compound  symmetry  system  functional  remark  result
glassy Si–Ti–Sr–Y–O–N (18.8 at.% Si, 12.6 at.% Ti, 2.5 at.% Sr, 2.2 at.% Y, 54.3 at.% O and 9.6 at.% N)  -  -  ML-r²SCAN  a learned potential made the glass  energy of formation -2.75 eV per atom
trigonal Ir3Bi  P-3  -  ML-r²SCAN+rVV10  -  formation energy per atom 0.15 eV per atom
Ag(001) on Al-ended LiAlO2(101) (γ-LiAlO2 structure)  -  -  ML-r²SCAN+rVV10  this method failed a lab check  work of separation 0.97 J m⁻²
tetragonal YPt3Sn4  P4/mmm  -  ML-r²SCAN  -  bulk modulus B0 115 GPa
LiFe3GaIn3N8  P-4  -  ML-r²SCAN  -  bulk modulus B0 142 GPa
monoclinic B(NbO3)(OH)2  P2_1  -  ML-r²SCAN+rVV10 and HSE06  -  electronic part of the relative permittivity (εel) 3.49
cubic ZrO2 (111)/rhombohedral YOF (0001) heterojunction  -  -  ML-r²SCAN+rVV10 with HSE06 band edges  -  valence band step from YOF to ZrO2 0.14 eV
Ca2Cu7Zn  P-4m2  -  ML-r²SCAN  -  formation energy per atom -0.07 eV per atom
tetragonal magnesium cyanamide (MgCN2)  I-4m2  -  ML-r²SCAN  -  electron effective mass m* 0.67 m_0
orthorhombic Zn16TeSeS14  Cmcm  (131) surface plane  ML-r²SCAN  -  γ_surf 0.46 J m⁻²
orthorhombic CaNd2O4  Pnma  neutral vacancy on the Nd sublattice, neodymium-rich environment  ML-r²SCAN  -  formation enthalpy 11.90 eV
tetragonal CaPdAgZn2  I-4m2  -  ML-r²SCAN  -  bulk modulus B0 73 GPa
film of MAX-phase Zr2InN (0001) on cubic InAs (111)A  -  -  ML-r²SCAN+rVV10 with HSE06 band edges  this method failed a lab check  n-type Schottky barrier -0.20 eV
F-43m TmNiSb(110) on R-3c Al2O3(01-12)  -  -  ML-r²SCAN+rVV10 with HSE06 band edges  4f levels left out  valence band step from Al2O3 to TmNiSb 4.69 eV
tetragonal Rb2AgIn7  P4mm  -  ML-r²SCAN+rVV10  -  formation energy per atom -0.22 eV per atom
amorphous Si80Ti20 oxide  -  -  ML-HSE06  a learned potential made the glass  estimated gap with tail states 5.13 eV
monoclinic YAg2O4  C2/c  -  ML-r²SCAN  -  hole mass 7.4 m_0
GaSb/Zn0.1875Cd0.8125Se0.375Te0.625 on InAs(001)  -  -  ML-HSE06 with spin–orbit coupling  this method failed a lab check  valence band step from Zn0.1875Cd0.8125Se0.375Te0.625 to GaSb 0.81 eV
tetragonal Dy3Hg4Cd  P4/mmm  -  ML-r²SCAN  -  electron-phonon resistivity at 300 K 33.7 uOhm cm
orthorhombic Sm8CrTe13Cl  Cmc2_1  -  ML-r²SCAN+rVV10  4f levels left out  estimated band gap 0.13 eV
glassy CuP (atomic ratio Cu:P = 31:69)  -  -  ML-r²SCAN  a learned potential made the glass  formation energy E_f 0.08 eV per atom
cubic VCuFeRu  F-43m  -  ML-r²SCAN  -  bare plasma frequency ωpl 3.76 eV
rhombohedral Sr4CaO6  R-3c  -  ML-r²SCAN+U  -  ε(0) 15.9
orthorhombic Cd4ZnS5  Cmc2_1  (010) surface plane  ML-r²SCAN+rVV10  -  γ_surf 0.55 J m⁻²